HfMnZn2 (P2_1/m), neutral vacant Zn site, Zn-rich regime by ML-r2SCAN => ΔEf 1.45 eV
WSi2P2 (P6_3/mmc) by ML-r2SCAN => directionally averaged lattice thermal conductivity κl at 300 K for a monoisotopic composition (Peierls–Boltzmann equation, r2SCAN) 79 W/m-K
Sr2Zn2In4AgRu (F-43m) by ML-r2SCAN => shear modulus G 24.0 GPa
BaPb2O3 (R32) by ML-G0W0 with spin-orbit coupling => estimated energy gap 3.10 eV